Neither calculated nor measured, every value below is a machine-learned model's estimate of what the named method would find. Some random noise has been added.

The table lists the estimated DFT-HSE06 E_b (neutral pair from neutral constituents, energy released on pairing) for oxygen at the nitrogen position next to germanium at the boron position in c-boron nitride as 1.0 eV.
The pair binding energy (positive = bound) for neutral defects that estimated DFT-HSE06 assigns to a nearest-neighbor Mo_Zn–Cd_Zn pair in ZnO is 1.0 eV.
In the case of N on S's site next to O on S's site in 2H-MoS2 (P63/mmc), the pairing energy (neutral defects, isolated defects minus complex) from estimated DFT-HSE06 is 0.3 eV.
Applied to Li on B's site next to Sb on B's site in h-BN (P63/mmc), estimated DFT-HSE06 gives the association energy (neutral pair from neutral constituents, isolated defects minus complex) as 5.3 eV.
For the complex formed by a nitrogen interstitial and a zinc interstitial in GaSb, the Eb (neutral defects, positive if bound) expected from estimated DFT-HSE06 is about 2.28 eV.
With estimated DFT-HSE06, the complex binding energy for neutral defects (positive = bound) for the Auᵢ–Fᵢ center in rock-salt magnesium monoxide is 2.79 eV.
Evaluating the binding energy (positive if they attract) (between neutral defects) for a tantalum–zirconium defect pair (Ta_i–Zr_i) in α-tin monoxide with estimated DFT-HSE06 gives 0.1 eV.
Within estimated DFT-HSE06, the complex binding energy (neutral defects, energy released on pairing) for Ga on Mg's site next to Zn on Mg's site in MgO (Fm-3m) comes to about 1.4 eV.
For a vacancy left by a missing Mo atom and one N atom adsorbed on the sheet in adjacent positions in the 1L-MoTe2 lattice, the pairing energy (isolated neutral defects minus neutral pair, positive if bound) at the estimated DFT-HSE06 level of theory is 0.6 eV.
In estimated DFT-HSE06, the binding energy Eb (neutral defects, > 0 is attractive) associated with N on O's site next to interstitial C in hexagonal La2O3 (P-3m1) is about 3.4 eV.
Note on P_O-Taᵢ in C-type Y₂O₃: E_bind for neutral defects (positive means attraction) with estimated DFT-HSE06 is about 4.69 eV.
With exchange and correlation described by estimated DFT-HSE06, the association energy (positive if bound) for neutral pair from neutral constituents for substitutional Cl on the O site next to substitutional Cl on the O site in tetragonal strontium titanium oxide (I4/mcm, tetragonal) is -0.2 eV.
